P3̄1m PbSb₂O₆(101̄2)/P3̄m1 CaZn₂P₂(0001) was studied in ML-r²SCAN+rVV10 with HSE06 band edges, where its band offset VBM(PbSb₂O₆) − VBM(CaZn₂P₂) equals -2.14 eV.